Machine-learning estimates for materials that may not exist:

Compound & Space group & Theory & Remark & Result \\
\hline
SiO$_2$/HfO$_2$ (amorphous, oxide dipole layer with Ta/La = 75/25) & - & ML-r²SCAN & a learned potential made the glass; this method failed a lab check; the HfO2 is largely crystalline & threshold shift -0.26 V \\
VAsO$_4$F & Pmmn & ML-r²SCAN+U & - & estimated band gap 1.7 eV \\
Ta$_2$O$_5$–MgO–Al$_2$O$_3$–Ga$_2$O$_3$ glass (48.3 mol% Ta$_2$O$_5$, 33.3 mol% MgO, 15 mol% Al$_2$O$_3$, 3.3 mol% Ga$_2$O$_3$) & - & ML-r²SCAN+rVV10 & a learned potential made the glass & Young's modulus 105 GPa \\
cubic FeNi$_3$(110) contact to triclinic Bi$_4$O$_7$(010) & - & ML-r²SCAN+rVV10 with HSE06 band edges & this method failed a lab check & electron barrier 0.6 eV \\